Estimates, from a fitted model

# ML-estimated E_g [eV]
CdAuS$_{2}$Br: 2.21
K$_{0.6}$Rb$_{0.4}$HS (P2$_{1}$/m, No. 11): 4.38
Pb$_{0.82}$Ag$_{0.18}$Se: 0.42
As$_{2}$Hg$_{2}$Sr: 0.22
NdDyTe3: 0.81
Ge$_{2}$TeO$_{5}$: 3.84
Tl$_{0.3}$Cs$_{0.7}$InTe$_{2.04}$: 1.40
CaYbGaO4: 4.27
CsIn(SO$_{3}$)$_{2}$: 4.82
Ba$_{0.95}$Eu$_{0.05}$HgS$_{2}$: 1.96
Zn$_{0.94}$La$_{0.06}$O: 3.22
V$_{0.3}$Eu$_{1.53}$Ta$_{15}$O$_{32}$: 0.30
Si$_{0.97}$Ge$_{0.03}$: 1.08
Zr$_{0.95}$Ge$_{0.05}$S$_{2}$: 1.81
KBaAs$_{5}$O$_{9}$ (P2$_{1}$/c, No. 14): 3.65
Al$_{9}$Ga$_{4}$As$_{4}$P$_{9}$: 2.25